A fitted model's guesses (not calculations):

Calculations on the (0001) surface plane of SrAl₂Te₂S₂ (space group No. 166) with ML-r²SCAN yield a surface energy of 0.05 J m⁻².

With ML-r²SCAN, we obtain for the (110) surface of Hf6Ti16Ge7 (space group Fm-3m) a surface energy of 1.91 J m⁻².